Estimated by a model fitted to DFT

compound; theory; remark; result
rhombohedral RbTmO2(0001) covered by 4H SiC(10-10); ML-r2SCAN+rVV10; -; separation work 0.49 J m-2
orthorhombic ScGe(010) covered by orthorhombic HfSi(001); ML-r2SCAN+rVV10; -; separation work 2.18 J m-2
B3 AlSb(100) covered by monoclinic Co2Al9(001); ML-r2SCAN+rVV10; this method failed a lab check: work of separation; separation work 2.34 J m-2
B2 ThTe(111) covered by fcc Cu(100); ML-r2SCAN+rVV10; -; separation work 2.38 J m-2
tetragonal Y2BiO2(001) covered by hexagonal Ru(10-11); ML-r2SCAN+rVV10; -; separation work 3.18 J m-2
trigonal La2O3(0001) covered by cubic ZrRh3(110); ML-r2SCAN+rVV10; this method failed a lab check: work of separation; separation work 1.65 J m-2
tetragonal CoSn2(110) covered by CaCu5-type ThIr5(0001); ML-r2SCAN+rVV10; -; separation work 4.2 J m-2
orthorhombic CrSBr(001) covered by cubic ScAl3(111); ML-r2SCAN+rVV10; this method failed a lab check: work of separation; separation work 0.27 J m-2
hexagonal NaO(0001) covered by hexagonal NbSe2(0001); ML-r2SCAN+rVV10; this method failed a lab check: work of separation; separation work 0.65 J m-2
Zn(0001) on Sr-ended SrSnO3(010) (orthorhombic perovskite structure); ML-r2SCAN+rVV10; this method failed a lab check: a work of adhesion's change between two substrates; ideal work of separation (W_sep) 0.91 J m-2
tetragonal ZrSiS(001) covered by hexagonal NiSb(10-11); ML-r2SCAN+rVV10; -; separation work 1.21 J m-2
polar orthorhombic ZrO2(100) covered by tetragonal NbAs(001); ML-r2SCAN+rVV10; this method failed a lab check: work of separation; separation work 2.31 J m-2
orthorhombic ScGe(001) covered by B35 CoSn(10-10); ML-r2SCAN+rVV10; -; separation work 2.57 J m-2
rhombohedral Sr2NI(0001) covered by orthorhombic AgCuS(100); ML-r2SCAN+rVV10; -; separation work 0.45 J m-2
Cu3Au-type HfIr3(100) covered by cubic LaRh2(110); ML-r2SCAN+rVV10; -; separation work 4.21 J m-2
cubic CoSi(110) covered by orthorhombic BaAg2(011); ML-r2SCAN+rVV10; -; separation work 1.87 J m-2
tetragonal ThOS(001) covered by cubic InP(100); ML-r2SCAN+rVV10; -; separation work 0.79 J m-2
cubic ScPtSb(110) covered by orthorhombic perovskite NdRhO3(100); ML-r2SCAN+rVV10; -; separation work 2.61 J m-2
R-3m PdCoO2(0001) on C2/c LaNbO4(110); ML-r2SCAN+rVV10; this method failed a lab check: work of separation; separation work 1.53 J m-2
Nowotny–Juza LiZnN(100) covered by hexagonal NiSb(0001); ML-r2SCAN+rVV10; this method failed a lab check: work of separation; separation work 1.93 J m-2
hexagonal Sr(0001) covered by cubic LaPt2(111); ML-r2SCAN+rVV10; -; separation work 1.6 J m-2
R-3m SrSn2As2(0001) on Fm-3m GeTe(111); ML-r2SCAN+rVV10; this method failed a lab check: work of separation; separation work 0.63 J m-2
full-Heusler Co2FeAl(100) covered by tetragonal ZrAl3(001); ML-r2SCAN+rVV10; -; separation work 5.61 J m-2
Zr(0001) on HfO2(001) (baddeleyite structure); ML-r2SCAN+rVV10; this method failed a lab check: a work of adhesion's change between two substrates; ideal work of separation (W_sep) 2.61 J m-2